Machine-learning estimates, not calculations

We ran ML-estimated r2SCAN+rVV10 on P63/mmc AuSn(10-11) on Pnma PdSi(101) and found that its work of separation is 1.88 J/m².
When Im-3m Fe(110) on Pm-3n W(110) is calculated with ML-estimated r2SCAN+rVV10, the work of separation is 5.01 J/m².
We ran ML-estimated r2SCAN+rVV10 on cubic LaTe(100) on body-centered cubic Ta(100) and found that its work of separation is 2.12 J/m².
We ran ML-estimated r2SCAN+rVV10 on AlB2-type ThNi2(10-11) on tetragonal TiAl3(101) and found that its work of separation is 3.25 J/m².
When Nowotny–Juza LiZnN(100) on orthorhombic Ba2ZnAs2(010) is calculated with ML-estimated r2SCAN+rVV10, the work of separation is 1.25 J/m².
We ran ML-estimated r2SCAN+rVV10 on Fd-3m Ge(110) on Fm-3m LiBr(100) and found that its work of separation is 0.31 J/m².
When cubic Mo3Ge(100) on hexagonal YCu5(10-10) is calculated with ML-estimated r2SCAN+rVV10, the work of separation is 3.38 J/m².
We ran ML-estimated r2SCAN+rVV10 on cubic LaPt2(111) on CrSi2-type NbGe2(0001) and found that its work of separation is 2.83 J/m².
We ran ML-estimated r2SCAN+rVV10 on cubic ScB12(111) on trigonal IrGe4(0001) and found that its work of separation is 3.04 J/m².
We ran ML-estimated r2SCAN+rVV10 on cubic LaSn3(111) on cubic VN(100) and found that its work of separation is 1.11 J/m².
When Fm-3m ZrN(100) on I-43d Sc4C3(100) is calculated with ML-estimated r2SCAN+rVV10 (remark: this method failed a lab check: work of separation), the work of separation is 2.7 J/m².
When rutile-type IrO2(100) on orthorhombic BaAg2(112) is calculated with ML-estimated r2SCAN+rVV10, the work of separation is 2.72 J/m².
When cubic TlBr(100) on cubic AlP(100) is calculated with ML-estimated r2SCAN+rVV10, the work of separation is 0.7 J/m².
When tetragonal Mo5Si3(101) on monoclinic Nb2Se(100) is calculated with ML-estimated r2SCAN+rVV10, the work of separation is 2.75 J/m².
When pyrochlore Bi2Ru2O7(100) on MgCu2-type YNi2(100) is calculated with ML-estimated r2SCAN+rVV10, the work of separation is 5.18 J/m².
When tetragonal ZrAl3(001) on tetragonal MgAs4(100) is calculated with ML-estimated r2SCAN+rVV10 (remark: this method failed a lab check: work of separation), the work of separation is 1.54 J/m².
When bct In(101) on cubic TiCoSb(110) is calculated with ML-estimated r2SCAN+rVV10 (remark: this method failed a lab check: work of separation), the work of separation is 1.76 J/m².
When cubic Nb3Sn(111) on tetragonal CaHCl(001) is calculated with ML-estimated r2SCAN+rVV10 (remark: this method failed a lab check: work of separation), the work of separation is 0.57 J/m².
We ran ML-estimated r2SCAN+rVV10 on InSe(0001) [P-6m2] on P-AuBr(001) and found that its work of separation is 0.18 J/m².
We ran ML-estimated r2SCAN+rVV10 on P4/mbm YB4(110) on P6/mmm YCo5(10-10) and found that its work of separation is 4.48 J/m².
We ran ML-estimated r2SCAN+rVV10 on Pm-3m SrHg(111) on Fm-3m Au(100) and found that its work of separation is 2.08 J/m².
We ran ML-estimated r2SCAN+rVV10 on face-centered cubic Th(100) on tetragonal ZnF2(110) (remark: this method failed a lab check: work of separation) and found that its work of separation is 2.34 J/m².
When cubic CoGa(111) on rhombohedral RbSmO2(0001) is calculated with ML-estimated r2SCAN+rVV10 (remark: this method failed a lab check: work of separation), the work of separation is 0.55 J/m².
When hexagonal Tm(10-11) on hexagonal Mo2GaC(0001) is calculated with ML-estimated r2SCAN+rVV10, the work of separation is 3.85 J/m².
We ran ML-estimated r2SCAN+rVV10 on P-4m2 AlGaAs2(112) [zincblende (110)] on Fd-3m Si(100) and found that its work of separation is 1.65 J/m².
When hexagonal La10Si8O3(10-10) on TiAl3-type NbGa3(101) is calculated with ML-estimated r2SCAN+rVV10, the work of separation is 2.5 J/m².
When Pnma NiSi(001) on Pm-3m Ca3BiN(100) is calculated with ML-estimated r2SCAN+rVV10 (remark: this method failed a lab check: work of separation), the work of separation is 2.26 J/m².
We ran ML-estimated r2SCAN+rVV10 on P63/mmc Ti(10-10) on Pmmn Cu3Sn(100) and found that its work of separation is 3.44 J/m².
We ran ML-estimated r2SCAN+rVV10 on cubic Sr3SnO(100) on cubic BaS(100) (remark: this method failed a lab check: work of separation) and found that its work of separation is 0.56 J/m².
We ran ML-estimated r2SCAN+rVV10 on CoAl(110) on rock salt-type NbN(001) (remark: this method has passed no lab check, and failed one on pairs that react) and found that its work of separation is 2.59 J/m².
We ran ML-estimated r2SCAN+rVV10 on cubic FeRh(110) on orthorhombic As2O5(100) (remark: this method failed a lab check: work of separation) and found that its work of separation is 2.8 J/m².
When layered LiNbO2(0001) on cubic CaTe(100) is calculated with ML-estimated r2SCAN+rVV10, the work of separation is 0.49 J/m².